Learned estimates of DFT results:

According to ML-r²SCAN, La3Gd2Mg10Ga5O25 (P1) has a mean electron mass of 0.60 m_e.

According to ML-r²SCAN, Li<sub>2</sub>Ge<sub>2</sub>S<sub>5</sub> (Pna2<sub>1</sub>, No. 33) has a mean electron mass of 1.04 m_e.

At the ML-r²SCAN+rVV10 level, V<sub>2</sub>Sr<sub>4</sub>O (I4mm, No. 107) shows a mean electron mass of 0.90 m_e.

According to ML-r²SCAN, K2Zn5As4 (Cmcm) has a mean electron mass of 0.144 m_e.

According to ML-r²SCAN, TaNdSr<sub>2</sub>O<sub>6</sub> (C2/m, No. 12) has a mean electron mass of 0.78 m_e.

According to ML-r²SCAN+rVV10, C6H18Cl4P2W (P21/c) has a mean electron mass of 10.6 m_e.

According to ML-r²SCAN+rVV10, lanthanum(III) chloride (P-1, No. 2) has a mean electron mass of 29 m_e.

According to ML-r²SCAN+U, NbMn<sub>2</sub>F<sub>9</sub> (P2<sub>1</sub>2<sub>1</sub>2, No. 18) has a mean electron mass of 25.6 m_e.

At the ML-r²SCAN+rVV10 level, CdGaON (Pna21) shows a mean electron mass of 0.157 m_e.

At the ML-r²SCAN level, Sr<sub>4</sub>As<sub>2</sub>O (I4/mmm, No. 139) shows a mean electron mass of 0.29 m_e.

At the ML-r²SCAN+rVV10 level, Rb2TcBr2Cl4 (I4/mmm) shows a mean electron mass of 3.7 m_e.

At the ML-r²SCAN level, Cu<sub>2</sub>SrF<sub>6</sub> (C2/m, No. 12) shows a mean electron mass of 31 m_e.